Estimates, from a fitted model

Columns: ML-estimated rigidity [GPa]; ML-estimated thermal conductivity [W m⁻¹ K⁻¹]
In$_2$ZnAl$_2$MnO$_8$ = 71 5.4
TlBCl6 = 4.29 0.93
Ni2CoB2 = 105 24.0
MgCl$_{0.8}$Br$_{1.2}$ = 12.3 2.52
Al$_6$Te$_5$ = 18.9 3.63
MoGeV = 110 6.8
Tb$_{2.85}$Er$_{0.15}$Al$_2$ = 33.3 1.76
Ga$_3$In = 16.6 54
cubic Mg$_{1.94}$Ca$_{0.06}$Si (space group #225) = 46.9 5.2
VGe$_2$ = 107 10.2
Zr$_{0.9}$Sc$_{0.1}$C$_{0.98}$ = 160 24.0
Mn$_6$SiAl = 81 6.1
Ga$_3$SmS$_6$ = 26.9 1.11
TiNi$_{11}$Ce = 73 14.2
K10Ge2O9 = 14.0 1.35
VNbRu = 93 23.4
Eu$_2$Te$_3$MoO$_{15}$ = 44.3 2.30
Ag$_3$InBa$_2$O$_7$ = 39.7 2.57
orthorhombic HfN$_2$ (space group #62) = 186 20.9
Ba0.42Ni4Sb8.98Sn3.02 = 42.6 14.7
Ta0.9Nb0.1C (space group Fm-3m) = 221 45.3
Bi$_2$Mn$_3$ = 19.9 1.95
BaAgF3 = 17.7 1.19
TiN0.9P0.1 = 173 30.6